Estimated by a model fitted to DFT

Calculations on tetragonal MoO₂(001) with a Ta₃Al₂C(110) overlayer with ML-r2SCAN+rVV10 yield a work of interfacial separation of 3.21 J m-2.
With ML-r2SCAN+rVV10, we obtain for Mg(101̄0) with a ZrNi₃(0001) overlayer a work of interfacial separation of 2.67 J m-2.
Calculations on the AgMg(110)/rutile-structured TiO₂(110) interface with ML-r2SCAN+rVV10 (remark: this method failed a lab check: a work of adhesion's change between two substrates) yield a work of separation (WoS) of 1.62 J m-2.
Calculations on InN(101̄0) with a Ba₂In₂O₅(100) overlayer with ML-r2SCAN+rVV10 yield a work of interfacial separation of 2.42 J m-2.